Estimated by a model fitted to DFT

Hf5Ge3(10-10) (P6_3/mcm) grown on Sr2Ta2O7(010) (Cmcm)
functional: ML-r²SCAN+rVV10
remark: this method failed a lab check: work of separation
W_sep: 2.1 J m⁻²

GeO2(10-11) (P3_121) grown on NiF2(100) (P4_2/mnm)
functional: ML-r²SCAN+rVV10
W_sep: 1.2 J m⁻²

RuAl(100) (Pm-3m) grown on Tc(10-10) (P6_3/mmc)
functional: ML-r²SCAN+rVV10
W_sep: 5.3 J m⁻²

P6/mmm TaB2(0001) on Fm-3m Rb2PbCl6(111)
functional: ML-r²SCAN+rVV10
remark: this method failed a lab check: work of separation
W_sep: 2.4 J m⁻²

P63/mmc Ta4AlC3(0001) on P-62m CaAgAs(10-10)
functional: ML-r²SCAN+rVV10
remark: this method failed a lab check: work of separation
W_sep: 3 J m⁻²

FeNi3(111) (Pm-3m) grown on SrMg2Sb2(10-11) (P-3m1)
functional: ML-r²SCAN+rVV10
remark: this method failed a lab check: work of separation
W_sep: 1.7 J m⁻²

Nb3Pt(100) (Pm-3n) grown on C(100) (Fd-3m)
functional: ML-r²SCAN+rVV10
remark: this method failed a lab check: work of separation
W_sep: 5.2 J m⁻²

PdAs2(110) (Pa-3) grown on PdGe(101) (Pnma)
functional: ML-r²SCAN+rVV10
W_sep: 1.7 J m⁻²

LuPd(100) (Pm-3m) grown on NbTe2(10-1) (C2/m)
functional: ML-r²SCAN+rVV10
W_sep: 1.9 J m⁻²

Ti2N(111) (anti-rutile type)–Ru(0001) interface
functional: ML-r²SCAN+rVV10
remark: this method has passed no lab check, and failed one on pairs that react
W_sep: 4 J m⁻²

LaRh(010) (Cmcm) grown on RbHoSe2(11-20) (R-3m)
functional: ML-r²SCAN+rVV10
remark: this method failed a lab check: work of separation
W_sep: 1 J m⁻²

Mo(110) (Im-3m) grown on Nb3Au(110) (Pm-3n)
functional: ML-r²SCAN+rVV10
W_sep: 4.9 J m⁻²

Co(0001) (P6_3/mmc) grown on MoO2(100) (P4_2/mnm)
functional: ML-r²SCAN+rVV10
W_sep: 1.7 J m⁻²

Nb3Au(100) (Pm-3n) grown on Hf3Te2(001) (I4/mmm)
functional: ML-r²SCAN+rVV10
W_sep: 1.6 J m⁻²

ThP(100) (Fm-3m) grown on MgSe2(100) (Pa-3)
functional: ML-r²SCAN+rVV10
remark: this method failed a lab check: work of separation
W_sep: 1.1 J m⁻²

Pd(100) (Fm-3m) grown on Nb2GaC(10-10) (P6_3/mmc)
functional: ML-r²SCAN+rVV10
W_sep: 3.3 J m⁻²

Ti(10-10) (P6_3/mmc) grown on Ag(111) (Fm-3m)
functional: ML-r²SCAN+rVV10
W_sep: 2.9 J m⁻²

Y2C3(110) (I-43d) grown on Pb2ZrTiO6(100) (I4mm) [perovskite (110)]
functional: ML-r²SCAN+rVV10
remark: this method failed a lab check: work of separation
W_sep: 2.5 J m⁻²

Cmcm YSi(001) on Fm-3m SrF2(110)
functional: ML-r²SCAN+rVV10
remark: this method failed a lab check: work of separation
W_sep: 0.9 J m⁻²

Ag3Sn(001) (Pmmn) grown on Ta(100) (Im-3m)
functional: ML-r²SCAN+rVV10
W_sep: 3.1 J m⁻²

Pt2Ge(10-10) (P-62m) grown on SrSn(010) (Cmcm)
functional: ML-r²SCAN+rVV10
W_sep: 2.1 J m⁻²

Hf5Al3N(10-10) (P6_3/mcm) grown on CuAlSe2(110) (I-42d)
functional: ML-r²SCAN+rVV10
remark: this method failed a lab check: work of separation
W_sep: 1.6 J m⁻²

BaZnF4(010) (Cmc2_1) grown on AgInSe2(110) (I-42d)
functional: ML-r²SCAN+rVV10
W_sep: 0.5 J m⁻²

Mo2C(010) (Pbcn) grown on YbIn(111) (Pm-3m)
functional: ML-r²SCAN+rVV10
W_sep: 3.1 J m⁻²

NbAs(103) (I4_1md) grown on Sr(10-11) (P6_3/mmc)
functional: ML-r²SCAN+rVV10
W_sep: 1.8 J m⁻²

Pm-3m NbO(100) on Pnma SrZrO3(010)
functional: ML-r²SCAN+rVV10
remark: this method failed a lab check: work of separation
W_sep: 3 J m⁻²

Cu3NbS4(110) (P-43m) grown on YScO3(100) (Pnma)
functional: ML-r²SCAN+rVV10
W_sep: 1.1 J m⁻²

Gd2Ti2O7(100) (Fd-3m) grown on TaON(100) (P2_1/c)
functional: ML-r²SCAN+rVV10
W_sep: 1.7 J m⁻²

OsP2(010) (Pnnm) grown on GeF2(101) (P2_12_12_1)
functional: ML-r²SCAN+rVV10
W_sep: 0.9 J m⁻²

Hf2Ge(211) (I4/mcm) grown on NbPd3(101) (I4/mmm)
functional: ML-r²SCAN+rVV10
W_sep: 4.1 J m⁻²

R-3m Pt2Te3(0001) on Pmmn RuB2(110)
functional: ML-r²SCAN+rVV10
W_sep: 1.1 J m⁻²

BaF2(110) (Fm-3m) grown on Sr2In2O5(100) (Ima2)
functional: ML-r²SCAN+rVV10
W_sep: 1.4 J m⁻²